Estimates from a network trained on simulations

HfRhAs in F-43m, no. 216 was studied in ML-hybrid DFT (HSE06), where its predicted E_gap equals 1.19 eV.

Within ML-DFT (r2SCAN), K₄Ta₃Ag₁₈P₃O₂₆ in R-3c, no. 167 (temp. 300 K) is found to have a lattice contribution to thermal conductivity in the isotopically pure limit of 0.67 W m⁻¹ K⁻¹.